According to ML-r2SCAN, ZrO2 with a CoSb metal gate, with 7 O/nm² at the interface (remark: a learned potential made the glass) has a W_sep (unrelaxed) of 1.94 J/m2. According to ML-r2SCAN, HfSiO4 with a Pb3Mo metal gate (remark: a learned potential made the glass) has a W_sep (unrelaxed) of 0.20 J/m2. At the ML-r2SCAN level, HfO2 with an Y3Sr metal gate (remark: a learned potential made the glass) shows a W_sep (unrelaxed) of 3.39 J/m2. According to ML-r2SCAN, ZrO2 with a largely disordered Os3Ca metal gate, with 7 O/nm² at the interface (remark: a learned potential made the glass) has a W_sep (unrelaxed) of 3.19 J/m2. At the ML-r2SCAN level, HfSiO4 with a Nb3Be metal gate, with 2 O/nm² at the interface (remark: a learned potential made the glass) shows a W_sep (unrelaxed) of 2.10 J/m2. According to ML-r2SCAN, HfSiO4 with a largely disordered Ti3Mg metal gate (remark: a learned potential made the glass) has a W_sep (unrelaxed) of 3.16 J/m2. At the ML-r2SCAN level, ZrO2 with a Fe3Ca metal gate, with 2 O/nm² at the interface (remark: a learned potential made the glass) shows a W_sep (unrelaxed) of 3.09 J/m2. At the ML-r2SCAN level, HfO2 with a crystalline W3ZrN4 metal gate, with 7 O/nm² at the interface (remark: a learned potential made the glass) shows a W_sep (unrelaxed) of 3.97 J/m2.